| compound | symmetry | functional | remark | result |
|---|---|---|---|---|
| amorphous SiO2/HfO2 with an oxide layer of 75% Sm and 25% Nb | - | ML-DFT-r2SCAN | a learned potential made the glass; this method failed a lab check; the HfO2 is largely crystalline | gate threshold voltage shift -0.357 V |
| CaYCuTe2S | Cmcm | ML-DFT-r2SCAN | - | incompressibility 51.6 GPa |